Estimated by a model fitted to DFT

monoclinic HfO2, As_O-N_i complex / ML-HSE06 / reaction energy gain for As_O(+1) + N_i(+1) → As_O–N_i(+2): 2.08 eV
rutile SnO2 [P42/mnm], nearest-neighbor pair of Ta on the Sn site and Cl at an O site / ML-estimated HSE06 / binding energy (positive if they attract) (between neutral defects): -0.48 eV